These calculated values have been blurred a little, so none is exact.

For substitutional Se on Ge or Si sites at the Si0.5Ge0.5/Si(111) interface (1.95×10¹⁴ per cm²) (remark: the alloy is an ordered stand-in), approximate r2SCAN meta-GGA gives the partition energy in Si0.5Ge0.5 relative to Si as about 0.01 eV.
The approximate r2SCAN meta-GGA partition energy in Si0.5Ge0.5 relative to Si for substitutional Al on Ge or Si sites at the Si0.5Ge0.5/Si(111) interface (1.95×10¹⁴ per cm²) (remark: the alloy is an ordered stand-in) is about -0.3 eV.
At the approximate HSE06 hybrid DFT level, the E(dopant in Al0.25Ga0.75N) − E(dopant in GaN) for the fluorine interstitial at the interface between Al0.25Ga0.75N and the GaN(0001) substrate (2.85×10¹⁴ per cm²) is -0.07 eV.
Approximate HSE06 hybrid DFT predicts the E(dopant in In0.5Al0.5P) − E(dopant in In0.5Ga0.5P) for interfacial P-site O in the In0.5Al0.5P/In0.5Ga0.5P(001) heterostructure (1.55×10¹⁴ per cm²) to be -0.84 eV.
Note on interstitial sodium at the interface of germanium grown on (001)-oriented Si0.25Ge0.75 (1.59×10¹⁴ per cm²) (remark: the alloy is an ordered stand-in): E(solute in Ge) − E(solute in Si0.25Ge0.75) with approximate HSE06 hybrid DFT is 0.19 eV.
With the approximate r2SCAN meta-GGA functional, the E(dopant in In0.25Ga0.75N) − E(dopant in GaN) for the fluorine interstitial at the interface between In0.25Ga0.75N and the GaN(0001) substrate (2.85×10¹⁴ per cm²) works out to -0.6 eV.
With the approximate r2SCAN meta-GGA functional, the partition energy in Si0.5Ge0.5 relative to Ge for Na (interstitial) at the boundary between the Si0.5Ge0.5 layer and the underlying Ge(001) (1.55×10¹⁴ per cm²) (remark: the alloy is an ordered stand-in) works out to about -0.1 eV.
For Zn in place of Al or Ga at the interface of Al0.5Ga0.5As on GaAs(001) (1.56×10¹⁴ per cm²), the E(dopant in Al0.5Ga0.5As) − E(dopant in GaAs) at the approximate r2SCAN meta-GGA level of theory is about 0.21 eV.
We consider substitutional As on Ge or Si sites at the Si0.5Ge0.5/Si(001) interface (1.69×10¹⁴ per cm²) (remark: the alloy is an ordered stand-in), for which the approximate HSE06 hybrid DFT partition energy in Si0.5Ge0.5 relative to Si is about 0.09 eV.
